# ML estimates (not calculations)

Calculations on intermetallic TaCuCd (#63) with ML-DFT (r2SCAN) yield a formation energy of 0.09 eV/atom.
With ML-DFT (r2SCAN), we obtain for a Lu₃Ni gate electrode on amorphous HfSiO₄ (remark: a learned potential made the glass; this method failed a lab check) an effective work function of 3.72 eV.
With ML-DFT (r2SCAN), we obtain for Sr₆CdHf(BO₃)₆ (#148) a static dielectric constant of 11.7.
With ML-DFT (r2SCAN), we obtain for (Sr,Ta)Ox-inserted amorphous SiO₂/HfO₂ (inserted cations: 75% Sr, 25% Ta) (remark: a learned potential made the glass; this method failed a lab check; the HfO2 is largely crystalline) a threshold shift of -0.932 V.
Calculations on interstitial Co in InCoO3 (R-3) with ML-r2SCAN with HSE06 band edges (remark: further charges may be stable) yield a transition level above valence band (+1/0) of 2.79 eV.
Calculations on a silicon substitutional on gallium in GaN (gallium nitride) (#186) (in the growth that favours it most) with ML-r2SCAN with HSE06 band edges (remark: further charges may be stable) yield a formation energy with Fermi level in mid gap of -0.60 eV.
With ML-DFT-PBEsol, we obtain for an intermetallic Pt₂FeIn(001) slab (#123) a surface energy of 1.54 J/m2.
Calculations on V₃Ir₂Sb (vanadium iridium antimonide) (#129) with ML-r2SCAN+rVV10 yield a formation energy of -0.37 eV/atom.
Calculations on Ba in Co at 650 K with ML-DFT (r2SCAN) yield a free energy of segregation to grain boundaries of -2.21 eV.
Calculations on BaLi2GeS4 (P3221) with ML-r2SCAN+rVV10 yield a mean lattice thermal conductivity with one isotope of each element at 300 K by the Boltzmann equation in r2SCAN of 2.29 W/(m K).
Calculations on intermetallic Hf₄Zr₂Al₃Au₃ (#3) with ML-DFT (r2SCAN) yield a plasma frequency of 2.35 eV.
With an ML model of the study of adsorption in HSE06+D4 (starting from r2SCAN's structures), we obtain for the (10-11) surface of W3Au3In (P63/m) an adsorption energy of H by HSE06+D4 of -0.79 eV.